| crystal | method | remark | threshold voltage shift [V] |
|---|---|---|---|
| amorphous SiO2/HfO2 with an oxide layer of 75% Ti and 25% La | ML-r2SCAN | a learned potential made the glass; this method failed a lab check; the HfO2 is largely crystalline | -0.219 |